# Surrogate-model predictions for materials that may not exist

amorphous W83Mg17 oxide by ML-r2SCAN with HSE06's shift (remark: a learned potential made the glass; this method failed a lab check) → predicted Tauc gap 4.13 eV